Machine-learning estimates, not calculations

At the estimated DFT (r2SCAN) level, interstitial vanadium diffusion in Sc2O3 (scandium oxide) (Ia-3, no. 206) (bixbyite, 5+ charge state) shows a migration barrier of 1.96 eV.
At the estimated DFT (r2SCAN) level, H migration by the vacancy mechanism in SiC (F-43m) (3C, on Si's site, paired with a vacancy of Si, charge -1) shows a migration barrier of 3.58 eV.
According to estimated hybrid DFT (HSE06), O on Ge's site next to Sn on Ge's site in diamond-cubic Ge (Fd-3m) (remark: shallow levels aren't counted) has a (+/0) level's depth below the conduction band minimum of 0.47 eV.
At the surrogate hybrid DFT (HSE06) level, a nearest-neighbor Sn_Al–C_i pair in wurtzite aluminum nitride (P6_3mc, no. 186) (remark: shallow levels aren't counted) shows a (2+/+) level's depth below the conduction band minimum of 3.94 eV.
According to ML-predicted hybrid DFT (HSE06), Br on O's site next to interstitial Li in α-quartz SiO2 (P3221) has a binding energy of the complex ((Br_O-Li_i)^× from Br_O′ + Li_i^•, energy released on pairing) of 1.85 eV.
According to surrogate hybrid DFT (HSE06), a nearest-neighbor F_i–K_i pair in wurtzite gallium nitride (remark: shallow levels aren't counted) has a (+/0) level relative to the valence band maximum of 0.28 eV.
According to ML-predicted hybrid DFT (HSE06), a nearest-neighbor Zr_Y–Na_i pair in cubic yttrium oxide (Ia-3, no. 206) (remark: shallow levels aren't counted) has a (+/0) level relative to the valence band maximum of 4.89 eV.
At the estimated hybrid DFT (HSE06) level, a nearest-neighbor Ca_Sn–H_i pair in cassiterite (tin dioxide) shows a binding energy of the complex ((Ca_Sn-H_i)′ from Ca_Sn′′ + H_i^•, energy released on pairing) of 1.4 eV.
According to surrogate hybrid DFT (HSE06), a nearest-neighbor In_Be–Li_Be pair in bromellite (beryllium oxide) has a binding energy of the complex (Fermi energy at mid-gap, energy released on pairing) of 0.67 eV.
According to ML-estimated hybrid DFT (HSE06), a nearest-neighbor Al_Ge–La_Ge pair in rutile germanium dioxide (P4_2/mnm, no. 136) has a binding energy of the complex ((Al_Ge-La_Ge)′′ from Al_Ge′ + La_Ge′, energy released on pairing) of -0.35 eV.
According to surrogate hybrid DFT (HSE06), a nearest-neighbor Sb_Zr–H_i pair in monoclinic zirconia (P2_1/c, no. 14) (remark: shallow levels aren't counted) has a (0/2-) level's depth below the conduction band minimum of 0.98 eV.
At the ML-estimated DFT (r2SCAN) level, Ag migration by the interstitial mechanism in C (Fd-3m) (diamond-cubic, charge +1) shows a migration barrier of 3.93 eV.
According to surrogate DFT (r2SCAN), Sb migration by the interstitial mechanism in ZrSiO4 (I41/amd) (zircon-type, charge +3) has a migration barrier of 1.63 eV.
At the surrogate hybrid DFT (HSE06) level, a nearest-neighbor As_P–Co_i pair in cubic indium phosphide (F-43m, no. 216) (remark: shallow levels aren't counted) shows a (2+/+) level's depth below the conduction band minimum of 1.11 eV.
According to surrogate hybrid DFT (HSE06), Zr on Hf's site next to interstitial H in monoclinic HfO2 (P21/c) has a binding energy of the complex (neutral defects, energy released on pairing) of 0.21 eV.
At the ML-predicted hybrid DFT (HSE06) level, a nearest-neighbor K_In–O_In pair in bixbyite indium oxide shows a binding energy of the complex ((K_In-O_In)′ from K_In′′ + O_In^•, energy released on pairing) of 1.95 eV.